junction between AlAs$_{1-x}$P$_x$ (x = 0.0625) and Al$_{0.9375}$Ga$_{0.0625}$As$_{0.75}$Sb$_{0.25}$ grown on GaAs(001) by ML-HSE06 with spin–orbit coupling (remark: this method failed a lab check) => valence band offset (AlAs$_{0.9375}$P$_{0.0625}$ relative to Al$_{0.9375}$Ga$_{0.0625}$As$_{0.75}$Sb$_{0.25}$) -0.58 eV
junction between In$_x$Ga$_{1-x}$As (x = 0.875) and ZnSe grown on AlAs$_{0.625}$Sb$_{0.375}$(001) by ML-HSE06 with spin–orbit coupling (remark: this method failed a lab check) => valence band offset (In$_{0.875}$Ga$_{0.125}$As relative to ZnSe) 0.87 eV
junction between Zn$_x$Cd$_{1-x}$Se (x = 0.25) and In$_{0.25}$Al$_{0.75}$As$_{0.875}$P$_{0.125}$ grown on InP(001) by ML-HSE06 with spin–orbit coupling (remark: this method failed a lab check) => valence band offset (Zn$_{0.25}$Cd$_{0.75}$Se relative to In$_{0.25}$Al$_{0.75}$As$_{0.875}$P$_{0.125}$) -0.51 eV
junction between In$_{0.1875}$Al$_{0.8125}$As$_{0.6875}$P$_{0.3125}$ and ZnSe$_{1-x}$Te$_x$ (x = 0.125) grown on GaAs(001) by ML-HSE06 with spin–orbit coupling (remark: this method failed a lab check) => valence band offset (In$_{0.1875}$Al$_{0.8125}$As$_{0.6875}$P$_{0.3125}$ relative to ZnSe$_{0.875}$Te$_{0.125}$) 0.17 eV